| crystal | symmetry | method | formation energy [eV per atom] |
|---|---|---|---|
| LaMgFe2AsO8 | P63mc | ML-r²SCAN+U | -2.27 |